Formula & Functional & Remark & Result \\
\hline
β-AlGa$_{0.75}$In$_{0.25}$O$_3$/β-In$_{0.5}$Al$_{1.5}$O$_3$ heterojunction, coherently strained to (001)-oriented β-Al$_{1.25}$In$_{0.5}$Ga$_{0.25}$O$_3$ & an ML model of a dielectric-dependent hybrid with spin–orbit coupling & this method failed a lab check & valence band offset (β-AlIn$_{0.25}$Ga$_{0.75}$O$_3$ relative to β-Al$_{1.5}$In$_{0.5}$O$_3$) 0.2 eV \\
BiYO$_3$/CaSn$_{0.75}$Hf$_{0.25}$O$_3$ heterojunction, coherently strained to (001)-oriented SrZr$_{0.25}$Sn$_{0.75}$O$_3$ & an ML model of a dielectric-dependent hybrid with spin–orbit coupling & this method failed a lab check & valence band offset (BiYO$_3$ relative to CaHf$_{0.25}$Sn$_{0.75}$O$_3$) 1.6 eV \\
β-Al$_{0.25}$In$_{0.25}$Ga$_{1.5}$O$_3$/β-In$_{0.5}$Al$_{1.5}$O$_3$ heterojunction, coherently strained to ($\bar{2}$01)-oriented β-Ga$_2$O$_3$ & an ML model of a dielectric-dependent hybrid with spin–orbit coupling & this method failed a lab check & valence band offset (β-Al$_{0.25}$In$_{0.25}$Ga$_{1.5}$O$_3$ relative to β-Al$_{1.5}$In$_{0.5}$O$_3$) 0.2 eV \\
PbSn$_{0.25}$Zr$_{0.75}$O$_3$/BiAlO$_3$ heterojunction, coherently strained to (001)-oriented KNbO$_3$ & an ML model of a dielectric-dependent hybrid with spin–orbit coupling & this method failed a lab check & valence band offset (PbZr$_{0.75}$Sn$_{0.25}$O$_3$ relative to BiAlO$_3$) 0.2 eV \\
β-Ga$_{1.5}$Al$_{0.5}$O$_3$/β-AlGa$_{0.5}$In$_{0.5}$O$_3$ heterojunction, coherently strained to ($\bar{2}$01)-oriented β-Al$_{0.25}$In$_{0.25}$Ga$_{1.5}$O$_3$ & an ML model of a dielectric-dependent hybrid with spin–orbit coupling & this method failed a lab check & valence band offset (β-Al$_{0.5}$Ga$_{1.5}$O$_3$ relative to β-AlIn$_{0.5}$Ga$_{0.5}$O$_3$) -0.2 eV \\
La$_{0.5}$Y$_{0.5}$Sc$_{0.25}$In$_{0.75}$O$_3$/LaScO$_3$ heterojunction, coherently strained to (001)-oriented KTaO$_3$ & an ML model of a dielectric-dependent hybrid with spin–orbit coupling & this method failed a lab check & valence band offset (La$_{0.5}$Y$_{0.5}$Sc$_{0.25}$In$_{0.75}$O$_3$ relative to LaScO$_3$) 0.0 eV \\
Ca$_{0.5}$Ba$_{0.5}$HfO$_3$/BaTiO$_3$ heterojunction, coherently strained to (001)-oriented Ba$_{0.5}$Sr$_{0.5}$HfO$_3$ & an ML model of a dielectric-dependent hybrid with spin–orbit coupling & this method failed a lab check & valence band offset (Ba$_{0.5}$Ca$_{0.5}$HfO$_3$ relative to BaTiO$_3$) -0.9 eV \\
PbSn$_{0.75}$Zr$_{0.25}$O$_3$/Ba$_{0.5}$Sr$_{0.5}$Hf$_{0.25}$Ti$_{0.75}$O$_3$ heterojunction, coherently strained to (001)-oriented SrSnO$_3$ & an ML model of a dielectric-dependent hybrid with spin–orbit coupling & this method failed a lab check & valence band offset (PbZr$_{0.25}$Sn$_{0.75}$O$_3$ relative to Ba$_{0.5}$Sr$_{0.5}$Hf$_{0.25}$Ti$_{0.75}$O$_3$) 0.5 eV \\
NaSb$_{0.5}$Ta$_{0.5}$O$_3$/Ca$_{0.5}$Pb$_{0.5}$Sn$_{0.5}$Ti$_{0.5}$O$_3$ heterojunction, coherently strained to (001)-oriented Ba$_{0.5}$Sr$_{0.5}$Sn$_{0.5}$Ge$_{0.5}$O$_3$ & an ML model of a dielectric-dependent hybrid with spin–orbit coupling & this method failed a lab check & valence band offset (NaTa$_{0.5}$Sb$_{0.5}$O$_3$ relative to Ca$_{0.5}$Pb$_{0.5}$Sn$_{0.5}$Ti$_{0.5}$O$_3$) -1.5 eV \\
YInO$_3$/SrTi$_{0.5}$Hf$_{0.5}$O$_3$ heterojunction, coherently strained to (001)-oriented KTa$_{0.5}$Sb$_{0.5}$O$_3$ & an ML model of a dielectric-dependent hybrid with spin–orbit coupling & this method failed a lab check & valence band offset (YInO$_3$ relative to SrHf$_{0.5}$Ti$_{0.5}$O$_3$) 0.4 eV \\
SrHfO3/KNbO3 on SrTiO3(001) & an ML model of a dielectric-dependent hybrid with spin–orbit coupling & this method failed a lab check & valence band offset (SrHfO$_3$ relative to KNbO$_3$) -0.3 eV \\
PbTi$_{0.25}$Hf$_{0.75}$O$_3$/SrTiO$_3$ heterojunction, coherently strained to (001)-oriented PbZr$_{0.5}$Sn$_{0.5}$O$_3$ & an ML model of a dielectric-dependent hybrid with spin–orbit coupling & this method failed a lab check & valence band offset (PbHf$_{0.75}$Ti$_{0.25}$O$_3$ relative to SrTiO$_3$) 0.4 eV \\
Pb$_{0.5}$Sr$_{0.5}$SnO$_3$/NaNb$_{0.25}$Ta$_{0.75}$O$_3$ heterojunction, coherently strained to (001)-oriented SrTiO$_3$ & an ML model of a dielectric-dependent hybrid with spin–orbit coupling & this method failed a lab check & valence band offset (Sr$_{0.5}$Pb$_{0.5}$SnO$_3$ relative to NaTa$_{0.75}$Nb$_{0.25}$O$_3$) 0.9 eV \\
β-Al$_{0.25}$In$_{0.5}$Ga$_{1.25}$O$_3$/β-Al$_{1.5}$In$_{0.25}$Ga$_{0.25}$O$_3$ heterojunction, coherently strained to (001)-oriented β-Al$_{0.75}$In$_{0.25}$ScO$_3$ & an ML model of a dielectric-dependent hybrid with spin–orbit coupling & this method failed a lab check & valence band offset (β-Al$_{0.25}$In$_{0.5}$Ga$_{1.25}$O$_3$ relative to β-Al$_{1.5}$In$_{0.25}$Ga$_{0.25}$O$_3$) 0.5 eV \\
β-Sc$_{1.75}$In$_{0.25}$O$_3$/β-Al$_{0.25}$In$_{0.25}$Ga$_{1.5}$O$_3$ heterojunction, coherently strained to (001)-oriented β-Ga$_2$O$_3$ & an ML model of a dielectric-dependent hybrid with spin–orbit coupling & this method failed a lab check & valence band offset (β-In$_{0.25}$Sc$_{1.75}$O$_3$ relative to β-Al$_{0.25}$In$_{0.25}$Ga$_{1.5}$O$_3$) -0.1 eV \\
Ca$_{0.5}$Pb$_{0.5}$Zr$_{0.25}$Hf$_{0.75}$O$_3$/Ba$_{0.5}$Pb$_{0.5}$Zr$_{0.75}$Hf$_{0.25}$O$_3$ heterojunction, coherently strained to (001)-oriented Ba$_{0.5}$Sr$_{0.5}$Zr$_{0.25}$Sn$_{0.75}$O$_3$ & an ML model of a dielectric-dependent hybrid with spin–orbit coupling & this method failed a lab check & valence band offset (Ca$_{0.5}$Pb$_{0.5}$Zr$_{0.25}$Hf$_{0.75}$O$_3$ relative to Ba$_{0.5}$Pb$_{0.5}$Zr$_{0.75}$Hf$_{0.25}$O$_3$) 0.5 eV \\
YLuO3/Ba0.5Sr0.5Hf0.25Ti0.75O3 on SrTiO3(001) & an ML model of a dielectric-dependent hybrid with spin–orbit coupling & this method failed a lab check & valence band offset (YLuO$_3$ relative to Ba$_{0.5}$Sr$_{0.5}$Hf$_{0.25}$Ti$_{0.75}$O$_3$) 0.4 eV \\
SrTiO3/Sr0.5Pb0.5SnO3 on Ba0.5Pb0.5HfO3(001) & an ML model of a dielectric-dependent hybrid with spin–orbit coupling & this method failed a lab check & valence band offset (SrTiO$_3$ relative to Sr$_{0.5}$Pb$_{0.5}$SnO$_3$) 0.2 eV \\
PbGe$_{0.75}$Ti$_{0.25}$O$_3$/Bi$_{0.5}$La$_{0.5}$AlO$_3$ heterojunction, coherently strained to (001)-oriented SrTiO$_3$ & an ML model of a dielectric-dependent hybrid with spin–orbit coupling & this method failed a lab check & valence band offset (PbTi$_{0.25}$Ge$_{0.75}$O$_3$ relative to La$_{0.5}$Bi$_{0.5}$AlO$_3$) 0.7 eV \\
β-Al0.5Ga1.5O3/β-AlIn0.5Ga0.5O3 on β-Al0.75Ga1.25O3(−201) & an ML model of a dielectric-dependent hybrid with spin–orbit coupling & this method failed a lab check & valence band offset (β-Al$_{0.5}$Ga$_{1.5}$O$_3$ relative to β-AlIn$_{0.5}$Ga$_{0.5}$O$_3$) -0.3 eV \\
Ca0.5Pb0.5HfO3/LaInO3 on BaSn0.75Ge0.25O3(001) & an ML model of a dielectric-dependent hybrid with spin–orbit coupling & this method failed a lab check & valence band offset (Ca$_{0.5}$Pb$_{0.5}$HfO$_3$ relative to LaInO$_3$) 0.8 eV \\
β-AlGa$_{0.5}$In$_{0.5}$O$_3$/β-AlGa$_{0.75}$In$_{0.25}$O$_3$ heterojunction, coherently strained to (010)-oriented β-Al$_{0.25}$Ga$_{1.75}$O$_3$ & an ML model of a dielectric-dependent hybrid with spin–orbit coupling & this method failed a lab check & valence band offset (β-AlIn$_{0.5}$Ga$_{0.5}$O$_3$ relative to β-AlIn$_{0.25}$Ga$_{0.75}$O$_3$) 0.0 eV \\
SrGeO3/NaTaO3 on KSbO3(001) & an ML model of a dielectric-dependent hybrid with spin–orbit coupling & this method failed a lab check & valence band offset (SrGeO$_3$ relative to NaTaO$_3$) 0.4 eV \\
KSb$_{0.75}$Ta$_{0.25}$O$_3$/YScO$_3$ heterojunction, coherently strained to (001)-oriented GdScO$_3$ & an ML model of a dielectric-dependent hybrid with spin–orbit coupling & this method failed a lab check & valence band offset (KTa$_{0.25}$Sb$_{0.75}$O$_3$ relative to YScO$_3$) -0.6 eV \\